# Approximate values from a learned model for materials that may not exist

Crystal & Space group & Theory & Remark & ω$_{max}$(Γ) [1/cm] \\
\hline
Mg2NiGa & F-43m & ML-r2SCAN & without LO-TO splitting & 300 \\
YbI2 & Pbca & ML-r2SCAN & without LO-TO splitting & 131 \\
Ba$_4$SbI$_5$ & Immm, orthorhombic & ML-HSEsol & without LO-TO splitting & 131 \\
Ag$_3$NbSe$_2$S$_2$ & P312, trigonal & ML-r2SCAN+rVV10 & without LO-TO splitting & 393 \\
LiHoSe2 & R-3m & ML-r2SCAN & without LO-TO splitting & 242 \\
GeSb$_8$Te & Cm, monoclinic & ML-r2SCAN & without LO-TO splitting & 189 \\
V$_4$PWSe$_6$O$_6$ & P$\bar{1}$, triclinic & ML-r2SCAN+U & without LO-TO splitting & 888 \\
TlSrInO$_4$ & P2$_1$/m, monoclinic & ML-r2SCANh & without LO-TO splitting & 599 \\
Ag$_3$CoF$_6$ & Immm, orthorhombic & ML-r2SCAN+U & without LO-TO splitting & 510 \\
Zn3Be2O5 & Pna21 & ML-r2SCAN & without LO-TO splitting & 823 \\
CaPt(BO3)2 & R-3 & ML-r2SCAN & without LO-TO splitting & 1281 \\
Ca$_6$Mg$_4$Sn$_{15}$O$_{40}$ & P6$_3$mc, hexagonal & ML-r2SCAN & without LO-TO splitting & 734 \\